Neural-network predictions for possibly hypothetical materials (not calculations).

According to ML-DD-RSH-CAM, the Ta_N defect in MnH23C12N9O12 in No. 2 (remark: further charges may be stable) has an ε(1+/0) − Ev of 3.3 eV. At the ML-DFT (r2SCAN) level, SrAgGa2 in No. 115 shows a formation energy per atom of -0.4 eV/atom. According to ML-HSE06 with spin–orbit coupling, the CdSSe (Se fraction 0.1875)–Hg0.25Zn0.4375Cd0.3125S heterointerface on GaAs(001) (remark: this method failed a lab check) has a valence band offset of CdS0.8125Se0.1875 with respect to Hg0.25Zn0.4375Cd0.3125S of 0.1 eV. At the ML-DFT (r2SCAN) level, TiCo2RuPd in No. 123 shows a plasma frequency of 3.7 eV. According to ML-r²SCAN+rVV10 with HSE06 band edges, the S_Te defect in Sb2Te2S in No. 166 (in the growth that favours it most) (remark: further charges may be stable) has a formation energy for EF in the middle of the band gap of 0.2 eV. At the ML-DFT (r2SCAN) level, Hf3Si24SbN37 in No. 156 shows a formation energy per atom of -1.2 eV/atom. At the ML-DFT (r2SCAN) level, La2Pt3Ga in No. 69 shows a modulus of elasticity in shear of 19 GPa. According to ML-DFT (r2SCAN), the amorphous HfO2/Zr3V interface (remark: a learned potential made the glass; this method failed a lab check) has an EWF of 3.5 eV. According to ML-r²SCAN+rVV10, Ge–Te–S glass (27 at.% Ge, 54 at.% Te and 19 at.% S) (remark: a learned potential made the glass) has a mass density ρm of 4.8 g/cm3. According to ML-r²SCAN+U, BaPb2F6 in Pnma (remark: without LO-TO splitting) has a highest-frequency Γ mode without LO–TO splitting of 373 cm^-1. According to ML-r²SCAN with HSE06 band edges, the ErBi/c-BN(110) interface (remark: this method failed a lab check; 4f levels left out) has an n-type barrier height of 2.5 eV. According to ML-r²SCAN+rVV10, a (02-21)-oriented surface of Y2O3 in No. 167 has a surface energy σ of 1.7 J m⁻².